Estimated by a model fitted to DFT

formula & functional & remark & result \\
\hline
Pnma Fe3C(110) on I41/amd Sn(110) & ML-estimated r2SCAN+rVV10 & - & work of separation (WoS) 2.11 J/m² \\
tetragonal Ta₂Ni (101)/cubic RuAl (100) interface & ML-estimated r2SCAN+rVV10 & - & work of separation (WoS) 6.54 J/m² \\
rhombohedral Y₂C (101̄4)/calcium ferrite-type SrIn₂O₄ (001) interface & ML-estimated r2SCAN+rVV10 & this method failed a lab check: work of separation & work of separation (WoS) 1.78 J/m² \\
CsCl-type YAg (110)/β-Ta₂N (101̄0) interface & ML-estimated r2SCAN+rVV10 & - & work of separation (WoS) 2.86 J/m² \\
ZrO₂ (001) (baddeleyite structure) covered by RuAl (110) & ML-estimated r2SCAN+rVV10 & this method failed a lab check: a work of adhesion's change between two substrates & interfacial cleavage energy 1.81 J/m² \\
P4/mmm MnIr(112) on Pm-3m RbCaF3(110) & ML-estimated r2SCAN+rVV10 & this method failed a lab check: work of separation & work of separation (WoS) 0.93 J/m² \\
cubic RuAl (110)/rhombohedral Ti₅Al₂C₃ (0001) interface & ML-estimated r2SCAN+rVV10 & - & work of separation (WoS) 5.01 J/m² \\
tetragonal Mo₂N (100)/monoclinic As₂S₃ (010) interface & ML-estimated r2SCAN+rVV10 & this method failed a lab check: work of separation & work of separation (WoS) 1.52 J/m² \\
cubic V₃Si (100)/ε-Cu₁₅Si₄ (100) interface & ML-estimated r2SCAN+rVV10 & - & work of separation (WoS) 3.87 J/m² \\
hexagonal ZnO (101̄0)/zircon-type CaCrO₄ (110) interface & ML-estimated r2SCAN+rVV10 & - & work of separation (WoS) 0.73 J/m² \\
cubic HoTl (111)/tetragonal Na₂HgO₂ (110) interface & ML-estimated r2SCAN+rVV10 & this method failed a lab check: work of separation & work of separation (WoS) 1.72 J/m² \\
Fd-3m LaMg2(100) on Pnma TiSi(001) & ML-estimated r2SCAN+rVV10 & - & work of separation (WoS) 2.27 J/m² \\
hexagonal Ti (101̄1)/tetragonal AgAlSe₂ (110) interface & ML-estimated r2SCAN+rVV10 & this method failed a lab check: work of separation & work of separation (WoS) 2.61 J/m² \\
cubic CrN (100)/cubic CdS (110) interface & ML-estimated r2SCAN+rVV10 & - & work of separation (WoS) 0.66 J/m² \\
Li(110) on CoSi2(110) (fluorite structure) & ML-estimated r2SCAN+rVV10 & this method has passed no lab check, and failed one on pairs that react & interfacial cleavage energy 2.26 J/m² \\
hexagonal AlB₂ (0001)/tetragonal KAlF₄ (102) interface & ML-estimated r2SCAN+rVV10 & this method failed a lab check: work of separation & work of separation (WoS) 0.29 J/m² \\
I4/mcm Ta2B(211) on Cmcm TaB(001) & ML-estimated r2SCAN+rVV10 & - & work of separation (WoS) 5.41 J/m² \\
cubic SrHg (110)/cubic GaAs (100) interface & ML-estimated r2SCAN+rVV10 & this method failed a lab check: work of separation & work of separation (WoS) 1.53 J/m² \\
spinel ZnRh₂O₄ (110)/B3 AlSb (110) interface & ML-estimated r2SCAN+rVV10 & - & work of separation (WoS) 2.56 J/m² \\
Fd-3m MgAl2O4(111) on C2/c LuNbO4(110) & ML-estimated r2SCAN+rVV10 & - & work of separation (WoS) 2.4 J/m² \\
Ga(010) on PbO(001) (litharge structure) & ML-estimated r2SCAN+rVV10 & this method failed a lab check: a work of adhesion's change between two substrates & interfacial cleavage energy 0.43 J/m² \\
face-centered cubic Al (100)/B2 SmRh (100) interface & ML-estimated r2SCAN+rVV10 & - & work of separation (WoS) 4.19 J/m² \\
tetragonal NbPd₃ (112)/monoclinic Sr₂B₂O₅ (101) interface & ML-estimated r2SCAN+rVV10 & this method failed a lab check: work of separation & work of separation (WoS) 1.07 J/m² \\
Fm-3m Mg2Sn(110) on I-42d AgInS2(110) & ML-estimated r2SCAN+rVV10 & - & work of separation (WoS) 0.99 J/m² \\